Estimates from a network trained on simulations for materials that may not exist:

[ML-HSE06] B₂O₆Pb₃ (R3̄, rhombohedral), (0001)-oriented surface, from the bulk band edges: ionization energy = 5.52 eV